Estimates for ideal, clean interfaces

* Pd2Si(11−21) with a Pb(111) overlayer: ML-predicted r2SCAN+rVV10 (remark: this method has passed no lab check, and failed one on pairs that react) work of separation 1.6 J/m²
* P63/mmc PtSn(10-10) on R-3m Ti5Al2C3(0001): ML-predicted r2SCAN+rVV10 work of separation 3.4 J/m²
* PtCoO2(11−20) with a Cd(0001) overlayer: ML-predicted r2SCAN+rVV10 (remark: this method has passed no lab check, and failed one on pairs that react) work of separation 1.8 J/m²
* CuAu3(111) (Pm-3m) on CrB4(001) (Pnnm): ML-predicted r2SCAN+rVV10 work of separation 2.8 J/m²
* YSb(100) (Fm-3m) on LaOS(201) (Cmce): ML-predicted r2SCAN+rVV10 (remark: this method failed a lab check: work of separation) work of separation 1 J/m²
* P63/mmc Ti(10-10) on P63/mmc Sc2O2S(0001): ML-predicted r2SCAN+rVV10 (remark: this method failed a lab check: work of separation) work of separation 2 J/m²
* HfRu(110) (Pm-3m) on Hf5Al3N(10-10) (P63/mcm): ML-predicted r2SCAN+rVV10 work of separation 4.5 J/m²
* AuZn(100) (Pm-3m) on Cu(100) (Fm-3m): ML-predicted r2SCAN+rVV10 work of separation 2.9 J/m²
* LaPb3(100) (Pm-3m) on TiSi(110) (Pnma): ML-predicted r2SCAN+rVV10 work of separation 1.7 J/m²
* Fm-3m Fe3Si(111) on Pm-3m CsPbF3(100): ML-predicted r2SCAN+rVV10 (remark: this method failed a lab check: work of separation) work of separation 1.6 J/m²
* LaH2(110) (Fm-3m) on LaCuO3(01-12) (R-3c): ML-predicted r2SCAN+rVV10 work of separation 4.7 J/m²
* Ca(001) on AlN(10−10) (wurtzite structure): ML-predicted r2SCAN+rVV10 (remark: this method failed its lab check) work of separation 1.7 J/m²